Surrogate-model predictions

ML-estimated HSE06 gives In on Ga's site next to interstitial Cl in wurtzite GaN a E_B (neutral) of 0.13 eV.
surrogate HSE06 gives the Mg-on-Mo substitution immediately neighbouring the Mo vacancy in molybdenite (MoS2) (space group P63/mmc) a stabilization energy of the pair in Mg_Mo(0) + v_Mo(-1) → Mg_Mo–v_Mo(-1) of 1.98 eV.
ML-predicted HSE06 gives a silicon atom occupying an aluminum site beside substitutional molybdenum on the aluminum sublattice in α-Al2O3 an association energy for Mo_Al(-1) + Si_Al(+1) → Mo_Al–Si_Al(0) of 0.71 eV.
ML-estimated HSE06 gives an extra Be atom between lattice sites immediately neighbouring the Al-on-Zr substitution in monoclinic ZrO2 a binding energy (positive if they attract) (between neutral defects) of 4.1 eV.
estimated HSE06 gives the N_O-S_O pair in B1 MgO a neutral complex dissociation energy of 0.31 eV.
ML-HSE06 gives zinc at a carbon site beside substitutional sulfur on the carbon sublattice in diamond a binding energy (positive if they attract) (between neutral defects) of 7.39 eV.
estimated HSE06 gives As at a site normally held by O paired with Hf on the Ge sublattice at nearest-neighbour distance in quartz-type GeO2 a reaction energy gain for As_O(+3) + Hf_Ge(+1) → As_O–Hf_Ge(+4) of 1.58 eV.
estimated HSE06 predicts that Ga on Si's site next to Na on Si's site in alpha-quartz SiO2 (space group P3221) has a binding energy (positive if they attract) (Ga_Si(-1) + Na_Si(-3) → Ga_Si–Na_Si(-4)) of -2.19 eV.
estimated HSE06 predicts that B on Hf's site next to Zr on Hf's site in polar orthorhombic HfO2 has a pair binding energy at total charge +2 of 0.12 eV.
ML-HSE06 gives a complex of the V_S defect and one Cl atom in place of a host S atom at nearest-neighbour separation in 2H-WS2 a Fermi-level-dependent binding energy at the valence band's top of 0.06 eV.
surrogate HSE06 gives a complex of the Ta-on-W substitution and the Zr_W substitutional defect at nearest-neighbour separation in 2H-WSe2 (space group P63/mmc) a binding energy of the -3 complex of -0.97 eV.
ML-estimated HSE06 predicts that a nitrogen interstitial beside a palladium atom occupying a silicon site in diamond cubic Si (space group Fd-3m) has a binding energy with the Fermi level at the conduction band's bottom of 1.22 eV.
estimated HSE06 gives Bi on Ge's site next to Ti on Ge's site in diamond-cubic Ge a pair binding energy for a Fermi level at mid-gap of 0.14 eV.
ML-estimated HSE06 predicts that La on Hf's site next to Mg on Hf's site in hafnon (HfSiO4) has a binding energy (positive if they attract) (La_Hf(0) + Mg_Hf(0) → La_Hf–Mg_Hf(0)) of 0.84 eV.
ML-predicted HSE06 gives a single Cd atom replacing Zn immediately neighbouring the Ta-on-Zn substitution in wurtzite ZnO (space group P63mc) a binding energy (positive if they attract) (Cd_Zn(0) + Ta_Zn(+1) → Cd_Zn–Ta_Zn(+1)) of 0.15 eV.
estimated HSE06 predicts that one S atom in place of a host O atom adjacent to the Cu_i defect in bixbyite In2O3 has an energy lowering upon pairing, S_O(+4) + Cu_i(+2) → S_O–Cu_i(+6) of -2.22 eV.